Machine-learning estimates, not calculations

According to ML-estimated hybrid DFT (HSE06), a nearest-neighbor Ti_Hf–Hᵢ pair in monoclinic hafnium(IV) oxide (remark: shallow levels aren't counted) has a charge-state transition level (0/2-) referenced to the VBM of 4.39 eV.